Surrogate-model predictions

We ran surrogate HSE06 on P on C's site next to Sc on C's site in 4H-SiC (remark: shallow levels aren't counted) and found that its energy of the +1/0 transition above the valence band top is 1.39 eV.